Estimates, from a fitted model

For each compound: ML-estimated thermal conductivity [W/(m K)]; ML-estimated shear modulus [GPa]; ML-estimated Debye temperature [K]; ML-estimated volume per atom [Å³]; ML-estimated formation enthalpy [eV atom⁻¹]
CrYbP, 4.90 55 313 17.3 -1.0
Rb5Na6(BO2)11, 1.61 19 351 13.1 -2.5
CaBiPbS3F, 0.92 26 222 23 -1.4
La5Tb3Te12 (Ia-3d), 0.90 25 195 32 -1.7
Zr0.74Y0.26O1.926 (Fm-3m), 2.12 90 549 12.0 -3.8
Zr3Bi4O12, 1.55 53 350 14.1 -2.4
Ca2ClOF, 2.95 33 401 16.7 -3.5
MoPr2BaO7, 1.13 49 360 14.9 -3.1
Cs1.43Rb0.57, 18.4 0.79 43.4 105 -0.06
BiRhZr, 9.2 58 276 21 -0.8
LiY0.07Lu0.93F4, 4.18 36 361 11.6 -4.0
Sn2Sr3S7, 1.08 21 253 26 -1.5
KH5O3, 1.69 13 363 9.5 -1.3
Tl0.4125InCu0.1375Ag0.4Te2, 0.52 14 153 32 -0.34
Cu2CeAs2, 3.68 38 261 18.6 -0.74
Rb3PSe4, 0.71 6.2 138 34 -1.0